Estimated by a model fitted to DFT

I4/m Hf5Te4(110) on P42/mnm V8N(110); ML-r2SCAN+rVV10; work of interfacial separation: 2.3 J m-2
Tl2PtCl6 (111) [Fm-3m] on top of C (111) [Fd-3m]; ML-r2SCAN+rVV10; work of interfacial separation: 0.3 J m-2
Tm (0001) [P63/mmc] on top of Mo2GaC (10-12) [P63/mmc]; ML-r2SCAN+rVV10; work of interfacial separation: 3.8 J m-2
NbIr (101) [P4/mmm] on top of CuSe2 (010) [Pnnm]; ML-r2SCAN+rVV10; work of interfacial separation: 2.6 J m-2
WSi2 (110) [I4/mmm] on top of RuGa2 (001) [Fddd]; ML-r2SCAN+rVV10 (remark: this method failed a lab check: work of separation); work of interfacial separation: 4.5 J m-2
BaSnO3 (110) [Pm-3m] on top of Na2Te (110) [Fm-3m]; ML-r2SCAN+rVV10; work of interfacial separation: 0.8 J m-2
Zr5Ge3 (10-10) [P63/mcm] on top of Zr (0001) [P63/mmc]; ML-r2SCAN+rVV10; work of interfacial separation: 3.6 J m-2
film of In (101) on LaPO4 (010); ML-r2SCAN+rVV10 (remark: this method failed a lab check: a work of adhesion's change between two substrates); work of separation (WoS): 0.4 J m-2
Pa-3 PdAs2(100) on Fm-3m SnF3(100); ML-r2SCAN+rVV10 (remark: this method failed a lab check: work of separation); work of interfacial separation: 0.5 J m-2
Ag (111) [Fm-3m] on top of Ti3O (10-11) [P-31c]; ML-r2SCAN+rVV10; work of interfacial separation: 2.8 J m-2
Ta2GaC (0001) [P63/mmc] on top of Ag (111) [Fm-3m]; ML-r2SCAN+rVV10; work of interfacial separation: 3.4 J m-2
Co2FeAl (110) [Fm-3m] on top of Cr (100) [Im-3m]; ML-r2SCAN+rVV10; work of interfacial separation: 3.9 J m-2
CuAu (101) [P4/mmm] on top of BaZrN2 (001) [P4/nmm]; ML-r2SCAN+rVV10 (remark: this method failed a lab check: work of separation); work of interfacial separation: 1.1 J m-2
Rh (111) [Fm-3m] on top of SnO2 (100) [P42/mnm]; ML-r2SCAN+rVV10 (remark: this method failed a lab check: work of separation); work of interfacial separation: 1.6 J m-2
Cmcm La3TaO7(001) on I-42d CuInS2(110); ML-r2SCAN+rVV10; work of interfacial separation: 1.1 J m-2
Ag3Sn (001) [Pmmn] on top of Sn (100) [I41/amd]; ML-r2SCAN+rVV10; work of interfacial separation: 1.1 J m-2